Surrogate-model predictions

Q: What does ML-predicted r2SCAN+rVV10 give for Pnma IrGe(011) on P63/mmc YCuO2(10-10) (remark: this method failed a lab check: work of separation)?
A: The work per unit area to separate the interface into two free surfaces is 1.2 J/m^2.

Task: estimate the ML-predicted r2SCAN+rVV10 result for ScAl3(110)/BaSnO3(100) (remark: this method failed a lab check: work of separation).
Answer: work per unit area to separate the interface into two free surfaces 2.7 J/m^2

Q: What does ML-predicted r2SCAN+rVV10 give for MgPd(110)/CoSb3(110) (remark: this method failed a lab check: work of separation)?
A: The work per unit area to separate the interface into two free surfaces is 1.9 J/m^2.

Q: What does ML-predicted r2SCAN+rVV10 give for V5Si3(101)/MgPd(111)?
A: The work per unit area to separate the interface into two free surfaces is 3.1 J/m^2.

Task: estimate the ML-predicted r2SCAN+rVV10 result for PtTe2(0001)/NbB2(0001).
Answer: work per unit area to separate the interface into two free surfaces 2.3 J/m^2

Task: estimate the ML-predicted r2SCAN+rVV10 result for CuScO2(10-10)/Ga2AsP(100) [zincblende (110)].
Answer: work per unit area to separate the interface into two free surfaces 0.5 J/m^2

Task: estimate the ML-predicted r2SCAN+rVV10 result for Pnnm Pd2B(110) on P42/nmc Nb4O5(100).
Answer: work per unit area to separate the interface into two free surfaces 3 J/m^2

Task: estimate the ML-predicted r2SCAN+rVV10 result for TaC(100)/WS2(0001) (remark: this method failed a lab check: work of separation).
Answer: work per unit area to separate the interface into two free surfaces 0.6 J/m^2

Q: What does ML-predicted r2SCAN+rVV10 give for ZnSe(100)/SrZn2P2(10-11)?
A: The work per unit area to separate the interface into two free surfaces is 0.9 J/m^2.

Task: estimate the ML-predicted r2SCAN+rVV10 result for Fm-3m Co2MnSi(110) on F-43m ScPtSb(110) (remark: this method failed a lab check: work of separation).
Answer: work per unit area to separate the interface into two free surfaces 2.7 J/m^2

Task: estimate the ML-predicted r2SCAN+rVV10 result for HfSi(001)/RbTbSe2(0001) (remark: this method failed a lab check: work of separation).
Answer: work per unit area to separate the interface into two free surfaces 0.3 J/m^2

Task: estimate the ML-predicted r2SCAN+rVV10 result for Rb2Te(110)/RbHoO2(0001).
Answer: work per unit area to separate the interface into two free surfaces 0.2 J/m^2